# Predictions of a model fitted to DFT for possibly hypothetical materials (not calculations)

| Formula | Space group | Method | Result |
|---|---|---|---|
| triclinic C$_{10}$H$_6$F$_4$Br$_2$N$_2$S | P-1 | ML-r2SCAN+rVV10 | electron density-of-states effective mass 6 m0 |
| InP$_{0.0625}$As$_{0.9375}$/GaSb on GaSb(110) | - | ML-HSE06+SOC | predicted band gap of the first layer 0.29 eV |
| LaRh3P | Aea2 | ML-r2SCAN meta-GGA | density ρ 9.1 g/cc |
| RuRhGa2 | P4/mmm | ML-r2SCAN meta-GGA | interband ε$_2$ averaged over 800–2500 nm 14 |
| P-3m1 MgCl2(0001) on P-4m2 AlInP2(001) [zincblende (100)] | - | ML-r2SCAN+rVV10 | interface dipole (ID) -0.5 eV |
| hexagonal Sm(0001)/hexagonal AuSn(0001) junction, fit 2 | - | ML-r2SCAN+rVV10 | shortest distance across the interface 2.8 Å |
| trigonal Al$_2$F$_{22}$N$_3$O$_9$Rb$_7$Se$_3$ | P3m1 | ML-r2SCAN shifted to the HSE06 gap | direct absorption edge (α = 10 μm⁻¹) 6.7 eV |
| YPdPtAl | P63mc | ML-r2SCAN meta-GGA | imaginary dielectric function ε$_2$ (interband only) at 3 eV 9 |
| orthorhombic Mg$_2$Po$_3$Sr | Immm | ML-r2SCAN+SOC | valence-band spin-splitting energy 0.0 meV |
| cubic CeNZr$_3$ | Pm-3m | ML-r2SCAN meta-GGA | Young's modulus 145 GPa |
| cubic CeHI$_3$ | F-43m | ML-r2SCAN+SOC | valence-band spin-splitting coefficient α 0.071 eV Å |
| LaSiCu4 | F-43m | ML-r2SCAN meta-GGA | imaginary dielectric function ε$_2$ (interband only) at 3 eV 14 |
| Sr2Ga2SiBi2O10 | P-1 | ML-r2SCAN meta-GGA | predicted dE_g^dir/d ln V 1.0 eV |
| triclinic AlHfRu | P-1 | ML-r2SCAN meta-GGA | intensity reflection coefficient at 650 nm 51 % |
| trigonal Al$_3$Co$_2$Ni | P-3m1 | ML-r2SCAN meta-GGA | density ρ 6.2 g/cc |
| hexagonal Au$_8$Sn$_4$Th$_3$Zn | P-6c2 | ML-r2SCAN meta-GGA | α$_s$ (opaque sample) 39 % |